Estimates for ideal, clean interfaces

Task: estimate the surrogate r2SCAN+rVV10 result for Y2SiO5(11-1) (C2/c) deposited on In4Sn3O12(001) (P-1).
Answer: work per unit area to separate the interface into two free surfaces 1.74 J/m²

Q: What does surrogate r2SCAN+rVV10 give for AgAuF4(110) (I4/mcm) deposited on GeSe(001) (Pnma)?
A: The work per unit area to separate the interface into two free surfaces is 0.48 J/m².

Task: estimate the surrogate r2SCAN+rVV10 result for YSi2(001) (I4_1/amd) deposited on NbP(001) (I4_1md).
Answer: work per unit area to separate the interface into two free surfaces 3.61 J/m²

Q: What does surrogate r2SCAN+rVV10 give for SrZrO3(100) (Pm-3m) deposited on RbNdSe2(10-11) (R-3m)?
A: The work per unit area to separate the interface into two free surfaces is 0.69 J/m².